Estimated by a model fitted to DFT

{"formula": "Sc5Ge3(0001) (P6_3/mcm)/ZrGe(001) (Pnma) interface", "xc": "estimated r2SCAN+rVV10", "ideal work of separation [J/m^2]": 2.45}